Estimates from a network trained on simulations for real and hypothetical materials (not first-principles results):

According to ML-HSE06+SOC, the interface of AlGaP (Al content 81.25%) with AlGaP (Al content 37.5%), (001) orientation, at the in-plane lattice constant of GaP (remark: this method failed a lab check) has a valence band offset ΔE<sub>v</sub> (positive if lower in Al<sub>0.375</sub>Ga<sub>0.625</sub>P) of -0.26 eV.

According to ML-HSE06+SOC, In0.5625Al0.3125Ga0.125As/In0.9375Ga0.0625As0.3125P0.6875 on Al0.4375Ga0.5625As(001) (remark: this method failed a lab check) has a valence band offset ΔE<sub>v</sub> (positive if lower in In<sub>0.9375</sub>Ga<sub>0.0625</sub>As<sub>0.3125</sub>P<sub>0.6875</sub>) of 0.12 eV.

According to ML-HSE06+SOC, the interface of In<sub>0.9375</sub>Ga<sub>0.0625</sub>P<sub>0.4375</sub>Sb<sub>0.5625</sub> with InSb, (110) orientation, at the in-plane lattice constant of MgTe (remark: this method failed a lab check) has a valence band offset ΔE<sub>v</sub> (positive if lower in InSb) of -0.34 eV.

At the ML-HSE06+SOC level, the interface of AlGaAs (Al content 75%) with AlAs, (001) orientation, at the in-plane lattice constant of In<sub>0.205</sub>Ga<sub>0.795</sub>As (remark: this method failed a lab check) shows a valence band offset ΔE<sub>v</sub> (positive if lower in AlAs) of 0.15 eV.

At the ML-HSE06+SOC level, In0.5Al0.125Ga0.375As/In0.875Ga0.125As0.375P0.625 on InP(001) (remark: this method failed a lab check) shows a valence band offset ΔE<sub>v</sub> (positive if lower in In<sub>0.875</sub>Ga<sub>0.125</sub>As<sub>0.375</sub>P<sub>0.625</sub>) of 0.17 eV.

According to ML-HSE06+SOC, the interface of InGaAs (In content 37.5%) with AlAsP (P content 87.5%), (001) orientation, at the in-plane lattice constant of Al<sub>0.5625</sub>Ga<sub>0.4375</sub>P (remark: this method failed a lab check) has a valence band offset ΔE<sub>v</sub> (positive if lower in AlAs<sub>0.125</sub>P<sub>0.875</sub>) of 1.35 eV.

At the ML-HSE06+SOC level, the interface of AlGaAs (Al content 62.5%) with HgMgS (Hg content 18.75%), (001) orientation, at the in-plane lattice constant of GaAs (remark: this method failed a lab check) shows a valence band offset ΔE<sub>v</sub> (positive if lower in Hg<sub>0.1875</sub>Mg<sub>0.8125</sub>S) of 1.71 eV.

According to ML-HSE06+SOC, the interface of GaSb with InGaP (In content 87.5%), (001) orientation, at the in-plane lattice constant of InP (remark: this method failed a lab check) has a valence band offset ΔE<sub>v</sub> (positive if lower in In<sub>0.875</sub>Ga<sub>0.125</sub>P) of 1.22 eV.

According to ML-HSE06+SOC, CdS/In0.4375Al0.5Ga0.0625As on GaAs(001) (remark: this method failed a lab check) has a valence band offset ΔE<sub>v</sub> (positive if lower in In<sub>0.4375</sub>Al<sub>0.5</sub>Ga<sub>0.0625</sub>As) of -1.26 eV.

At the ML-HSE06+SOC level, the interface of Si<sub>0.375</sub>Ge<sub>0.5625</sub>Sn<sub>0.0625</sub> with AlAsSb (Sb content 12.5%), (001) orientation, at the in-plane lattice constant of GaP (remark: this method failed a lab check) shows a valence band offset ΔE<sub>v</sub> (positive if lower in AlAs<sub>0.875</sub>Sb<sub>0.125</sub>) of 0.72 eV.

According to ML-HSE06+SOC, the interface of In<sub>0.625</sub>Al<sub>0.375</sub>As<sub>0.4375</sub>P<sub>0.5625</sub> with Hg<sub>0.6875</sub>Mg<sub>0.3125</sub>S<sub>0.25</sub>Se<sub>0.75</sub>, (001) orientation, at the in-plane lattice constant of InP (remark: this method failed a lab check) has a valence band offset ΔE<sub>v</sub> (positive if lower in Hg<sub>0.6875</sub>Mg<sub>0.3125</sub>S<sub>0.25</sub>Se<sub>0.75</sub>) of 0.19 eV.

According to ML-HSE06+SOC, the interface of Cd<sub>0.25</sub>Mg<sub>0.75</sub>S<sub>0.375</sub>Se<sub>0.3125</sub>Te<sub>0.3125</sub> with MgSSe (Se content 68.75%), (001) orientation, at the in-plane lattice constant of InAs<sub>0.1875</sub>P<sub>0.8125</sub> (remark: this method failed a lab check) has a valence band offset ΔE<sub>v</sub> (positive if lower in MgS<sub>0.3125</sub>Se<sub>0.6875</sub>) of 0.99 eV.